{"compound": "Sc5Si3 on a ZnSe (001) substrate", "method": "ML-r²SCAN", "interface energy [J/m²]": -0.8}